ML estimates for materials that may not exist (not first-principles results).

BaMg3TiN4 [Cm], O on N's site | ML-DD-RSH-CAM (remark: further charges may be stable) | transition level above valence band (+1/0) 3.2 eV
Cu$_{3}$TaTeS$_{3}$ [R3m], Ta-on-S antisite (Ta$_\text{S}$) | ML-DD-RSH-CAM (remark: further charges may be stable) | transition level above valence band (+1/0) 1.1 eV
NbGa$_{3}$Ag$_{4}$O$_{9}$ [C2/c], native Ga interstitial (Ga$_\text{i}$) | ML-r2SCAN with HSE06 band edges (remark: further charges may be stable) | transition level above valence band (+1/0) 2.2 eV
MgHgSe$_{2}$ [P-4m2], Al-for-Mg substitution (Al$_\text{Mg}$) | ML-HSE06 (remark: further charges may be stable) | transition level above valence band (+1/0) 1.5 eV